Y<sub>3</sub>RhGa<sub>3</sub> (Cmcm, no. 63), (1 3 0) surface plane; ML-RPBE; adsorption energy of C by RPBE: 1.88 eV